The ML-estimated band gap energy characteristic of K2Bi is 1.53 eV.
The ML-estimated band gap energy characteristic of EuS6 is 3.21 eV.
The ML-estimated band gap energy characteristic of Na2Zn3S4 is 3.42 eV.
The ML-estimated band gap energy characteristic of K3IrHO4 is 1.75 eV.